Surrogate-model predictions for known or invented materials

Compound & Space group & Method & Resistivity × MFP along the best axis [×10⁻¹⁶ Ω m²] \\
\hline
MgRh₄Zn₂Sn & P4/mmm & ML-r²SCAN & 12.4 \\
Sr₂Co₄GeBi₃ & P-4m2 & ML-r²SCAN & 20.5 \\
Sr₂Pt₄ZnAl₃ & P-4m2 & ML-r²SCAN & 11.8 \\
Mg₄AgGe & P4/mmm & ML-r²SCAN & 14.7 \\
Hf₂FeZr₉ & Immm & ML-r²SCAN & 15.1 \\
Sc₃PdAl₃Ge₂ & P-62m & ML-r²SCAN & 19.2 \\
La₂TaIn₂Se₃ & P-3m1 & ML-r2SCAN+rVV10 & 18.3 \\
Sc4RuFe2In & R-3m & ML-r²SCAN & 18.8 \\
MoPd₃Cu₂ & P4/mmm & ML-r²SCAN & 8.3 \\
Ac₆FeTe₂ & P-62c & ML-r2SCAN+rVV10 & 33.3 \\
Zr2Fe3Zn & P4/mmm & ML-r²SCAN & 11.4 \\
TiMgZr & P4/nmm & ML-r²SCAN & 13.2 \\
Ni3PdZn4 & I4/mmm & ML-r²SCAN & 7.1 \\
Sr₂Pd₃AuGe₄ & P-4m2 & ML-r²SCAN & 10.7 \\
YbSiO4 & I41/amd & ML-r2SCAN+U & 79 \\
Y₆ZnSn₆PtRh₄ & Pmn2₁ & ML-r²SCAN & 14.1 \\
HfCoCuAl & P-3m1 & ML-r²SCAN & 15.8 \\
LaPtCu & Imma & ML-r²SCAN & 16.2 \\
V₄AlRhC₂ & P-6m2 & ML-r²SCAN & 11.0 \\
MgRhSi & Pnma & ML-r²SCAN & 10.1 \\
Mg₉Ga₁₂Ni₆Bi₁₂Ir₄ & R3m & ML-r²SCAN & 23.0 \\
Mg₂Pd₆PtRh & P2₁/c & ML-r²SCAN & 11.6 \\
Sr₆Si₂Pd₃Pt₄Au₃ & Cm & ML-r²SCAN & 19.4 \\
BaAl₃Ge₂ & C2/m & ML-r²SCAN & 27.1 \\